Estimated by a model fitted to DFT

GaAs (gallium arsenide), K_Ga-Zn_Ga by ML-HSE06 -> association energy (positive = bound) for (K_Ga-Zn_Ga)^3- from K_Ga^2- + Zn_Ga^- -0.52 eV
corundum (alumina), Ti_Al-Cu_i by surrogate HSE06 -> association energy (positive = bound) for (Ti_Al-Cu_i)^2- from Ti_Al^- + Cu_i^- 0.59 eV
baddeleyite (zirconia), V_Zr-Cr_i by ML-predicted HSE06 -> association energy (positive = bound) for (V_Zr-Cr_i)^2+ from V_Zr^0 + Cr_i^2+ 3.2 eV
GaN (gallium nitride), Mg_Ga-P_Ga by ML-estimated HSE06 -> association energy (positive = bound) for E_F at the VBM 0.93 eV
β-silicon nitride, P_N-H_i by ML-HSE06 -> association energy (positive = bound) for (P_N-H_i)^+ from P_N^0 + H_i^+ 0.4 eV
bixbyite scandium oxide, Al_Sc-C_i by ML-predicted HSE06 -> association energy (positive = bound) for (Al_Sc-C_i)^+ from Al_Sc^0 + C_i^+ 0.96 eV
rutile titanium dioxide (P42/mnm), Ga_Ti-N_i by ML-HSE06 -> association energy (positive = bound) for neutral defects 1.81 eV
molybdenite (molybdenum disulfide) (P63/mmc), Nb_Mo-Re_Mo by ML-predicted HSE06 -> association energy (positive = bound) for (Nb_Mo-Re_Mo)^- from Nb_Mo^- + Re_Mo^0 -0.07 eV
Ge (germanium), Ga_Ge-Cr_i by ML-predicted HSE06 -> association energy (positive = bound) for (Ga_Ge-Cr_i)^+ from Ga_Ge^- + Cr_i^2+ 0.81 eV
MgO (magnesium oxide), P_O-V_Mg by surrogate HSE06 -> association energy (positive = bound) for E_F at the VBM 5.75 eV
α-quartz SiO2 (P3221), Cd on Si's site next to Mg on Si's site by estimated HSE06 -> association energy (positive = bound) for (Cd_Si-Mg_Si)^2- from Cd_Si^- + Mg_Si^- 1.11 eV
InP (indium phosphide), Ga_In-Cr_i by ML-estimated HSE06 -> association energy (positive = bound) for E_F at midgap 0.15 eV